Machine-learning estimates, not calculations

[estimated r2SCAN+rVV10] face-centered cubic Pt(100) deposited on cubic ZrB12(111): work of separation = 5.06 J/m²
[estimated r2SCAN+rVV10] fluorite-type PtIn2(111) deposited on face-centered cubic Pd(100): work of separation = 2.75 J/m²
[estimated r2SCAN+rVV10] Mg(0001) on Ti-ended Ti2SC(0001) (211 MAX structure) (remark: this method has passed no lab check, and failed one on pairs that react): work of separation = 2.58 J/m²
[estimated r2SCAN+rVV10] orthorhombic Ge2ON2(110) deposited on HfO2(011) [Pbca]: work of separation = 2.36 J/m²
[estimated r2SCAN+rVV10] tetragonal NbAs(001) deposited on hexagonal MoC(11-20): work of separation = 4.72 J/m²
[estimated r2SCAN+rVV10] hexagonal FeSn(0001) deposited on hexagonal Pt2B(10-10): work of separation = 3.12 J/m²
[estimated r2SCAN+rVV10] Fm-3m Ir(111) on R-3m TlErS2(0001) (remark: this method failed a lab check: work of separation): work of separation = 0.86 J/m²
[estimated r2SCAN+rVV10] orthorhombic CoB(110) deposited on B1 TbTe(100): work of separation = 2.14 J/m²